Estimated by a model fitted to DFT

| Crystal | Method | Remark | Work of separation [J/m²] |
|---|---|---|---|
| erbium(0001)/pentatitanium trisilicide (0001) | ML-predicted r2SCAN+rVV10 | - | 2.98 |
| aluminum(111)/YZn(100) | ML-predicted r2SCAN+rVV10 | - | 2.39 |
| P63/mmc Ti(10-10) on Pm-3m HfRu(110) | ML-predicted r2SCAN+rVV10 | - | 4.43 |
| I-42d AgInSe2(101) on Fm-3m NaI(110) | ML-predicted r2SCAN+rVV10 | - | 0.29 |
| Fm-3m LiF(100) on I-42m Cu2CdSiTe4(001) | ML-predicted r2SCAN+rVV10 | - | 0.26 |
| P63/mmc Ti2AlN(0001) on P2/c GdTaO4(010) | ML-predicted r2SCAN+rVV10 | this method failed a lab check: work of separation | 2.37 |
| HfSiS(001)/indium nitride (10-10) | ML-predicted r2SCAN+rVV10 | this method failed a lab check: work of separation | 0.73 |
| Pm-3m Cu3Au(100) on R-3m Ti8C5(01-12) | ML-predicted r2SCAN+rVV10 | - | 3.01 |
| rubidium auride (100)/ruthenium diselenide (100) | ML-predicted r2SCAN+rVV10 | - | 0.93 |
| Fd-3m Si(110) on R-3c Fe2O3(01-12) | ML-predicted r2SCAN+rVV10 | - | 2.13 |
| ThIr5(10-10)/gallium arsenide (110) | ML-predicted r2SCAN+rVV10 | this method failed a lab check: work of separation | 2.59 |
| MgPd(110)/TiRu(110) | ML-predicted r2SCAN+rVV10 | - | 4.02 |
| Pm-3m FeCo(110) on Pnnm FeSe2(101) | ML-predicted r2SCAN+rVV10 | this method failed a lab check: work of separation | 1.99 |
| Pa-3 PdSb2(100) on I4/m Ti4O5(001) | ML-predicted r2SCAN+rVV10 | - | 1.4 |
| thorium monotelluride (111)/potassium hexafluorosilicate (111) | ML-predicted r2SCAN+rVV10 | this method failed a lab check: work of separation | 0.71 |
| P63/mmc AuSn(10-11) on Fm-3m Co2FeSi(110) | ML-predicted r2SCAN+rVV10 | - | 2.37 |